Surrogate-model predictions (not simulated directly):

film of Cd(0001) on Zr-ended SrZrO3(101) by ML-r2SCAN+rVV10 (remark: this method failed a lab check) => interfacial cleavage energy 0.69 J/m2
Tl(0001) on Li3PO4(110) (lithiophosphate structure) by ML-r2SCAN+rVV10 (remark: this method failed a lab check) => interfacial cleavage energy 0.29 J/m2
film of K(110) on BaF2(110) by ML-r2SCAN+rVV10 (remark: this method failed a lab check) => interfacial cleavage energy 0.29 J/m2
film of Au(001) on C54-type TiSi2(010) by ML-r2SCAN+rVV10 (remark: this method failed a lab check) => interfacial cleavage energy 2.77 J/m2
film of Pb(111) on Sn-ended Ti2SnC(0001) by ML-r2SCAN+rVV10 (remark: this method failed a lab check) => interfacial cleavage energy 1.11 J/m2
film of Ni(111) on TiO2-ended SrTiO3(001) by ML-r2SCAN+rVV10 (remark: this method failed a lab check) => interfacial cleavage energy 1.59 J/m2
film of Ag(001) on WC-ended W2C(110) by ML-r2SCAN+rVV10 (remark: this method failed a lab check) => interfacial cleavage energy 2.44 J/m2
film of Ba(110) on YF3(111) by ML-r2SCAN+rVV10 (remark: this method failed a lab check) => interfacial cleavage energy 0.73 J/m2
film of Au(001) on TiO2-ended SrTiO3(001) by ML-r2SCAN+rVV10 (remark: this method failed a lab check) => interfacial cleavage energy 0.93 J/m2
film of Ni(111) on Ti-ended CaTiO3(010) by ML-r2SCAN+rVV10 (remark: this method failed a lab check) => interfacial cleavage energy 1.62 J/m2
film of K(110) on zinc blende-type BN(110) by ML-r2SCAN+rVV10 (remark: this method failed a lab check) => interfacial cleavage energy 0.39 J/m2
film of Pt(111) on VC(001) by ML-r2SCAN+rVV10 (remark: this method failed a lab check) => interfacial cleavage energy 2.98 J/m2
Pb(111) on C-ended W2C(110) (ζ-Fe2N structure) by ML-r2SCAN+rVV10 (remark: this method failed a lab check) => interfacial cleavage energy 1.38 J/m2
film of Ta(110) on Na2O(110) by ML-r2SCAN+rVV10 (remark: this method failed a lab check) => interfacial cleavage energy 1.87 J/m2
Fe(110) on Al-ended Ta2AlC(0001) (211 MAX structure) by ML-r2SCAN+rVV10 (remark: this method failed a lab check) => interfacial cleavage energy 4.11 J/m2
film of Ru(0001) on TaSi2(10−11) by ML-r2SCAN+rVV10 (remark: this method failed a lab check) => interfacial cleavage energy 4.55 J/m2
film of Pd(001) on BeO(11−20) by ML-r2SCAN+rVV10 (remark: this method failed a lab check) => interfacial cleavage energy 0.91 J/m2
film of V(110) on Nb2O5(110) by ML-r2SCAN+rVV10 (remark: this method failed a lab check) => interfacial cleavage energy 3.12 J/m2
film of Ta(110) on WO3(001) by ML-r2SCAN+rVV10 (remark: this method failed a lab check) => interfacial cleavage energy 2.81 J/m2
film of Pt(001) on TiSi-ended Ti5Si3(10−11) by ML-r2SCAN+rVV10 (remark: this method failed a lab check) => interfacial cleavage energy 5.31 J/m2
film of Ni(001) on Y2SiO5(001) by ML-r2SCAN+rVV10 (remark: this method failed a lab check) => interfacial cleavage energy 1.35 J/m2
Al(111) on Sc2Si2O7(111) (thortveitite structure) by ML-r2SCAN+rVV10 (remark: this method failed a lab check) => interfacial cleavage energy 0.78 J/m2
W(110) on Re-ended ReB2(0001) (rhenium diboride structure) by ML-r2SCAN+rVV10 (remark: this method failed a lab check) => interfacial cleavage energy 6.14 J/m2
film of Ru(0001) on LiYF4(101) by ML-r2SCAN+rVV10 (remark: this method failed a lab check) => interfacial cleavage energy 0.56 J/m2